Machine-learning estimates, not calculations

According to ML-r2SCAN+rVV10, Pm-3m CoAl(110) on P4/mmm TiAlN2(001) [rock salt (100)] has an ideal work of separation (W_sep) of 2.79 J/m^2.
According to ML-r2SCAN+rVV10, monoclinic Ni3Sn4(20-1)/trigonal TiSe2(0001) has an ideal work of separation (W_sep) of 0.77 J/m^2.
At the ML-r2SCAN+rVV10 level, Pmmn CuTe(001) on P-3m1 CaI2(0001) (remark: this method failed a lab check: work of separation) shows an ideal work of separation (W_sep) of 0.19 J/m^2.
At the ML-r2SCAN+rVV10 level, P213 RhSi(100) on P63/m Nb3S4(11-20) shows an ideal work of separation (W_sep) of 1.2 J/m^2.
According to ML-r2SCAN+rVV10, cubic CoSi(110)/antifluorite Rh2P(110) has an ideal work of separation (W_sep) of 3.03 J/m^2.
At the ML-r2SCAN+rVV10 level, Pm-3m TmTl(110) on Cm InGa3N4(010) [wurtzite (11-20)] (remark: this method failed a lab check: work of separation) shows an ideal work of separation (W_sep) of 2.27 J/m^2.
According to ML-r2SCAN+rVV10, Fm-3m SrTe(100) on P21/c Ba3P14(010) has an ideal work of separation (W_sep) of 0.29 J/m^2.
According to ML-r2SCAN+rVV10, oP10-CrB4(001)/cubic YH2(111) has an ideal work of separation (W_sep) of 2.42 J/m^2.